Neural-network predictions for real and hypothetical materials (not simulated directly).

| Crystal | Symmetry | System | Functional | ΔE for site exchange of a nearby atom pair [eV] |
|---|---|---|---|---|
| triclinic MgFeP2O7 | P-1, no. 2 | magnesium–phosphorus anti-site defect pair, charge: 0 | ML-r²SCAN | 3.60 |
| orthorhombic CuZnIn | Imma, no. 74 | copper–indium anti-site defect pair, charge: 0 | ML-r²SCAN | 0.81 |
| Rh3Zn2B2 | Cmmm | Zn and B on each other's sites, charge: 0 | ML-r²SCAN | 1.48 |
| tetragonal Th2Pd2Sn | P4/mbm, no. 127 | palladium–tin anti-site defect pair, charge: 0 | ML-r²SCAN | 1.48 |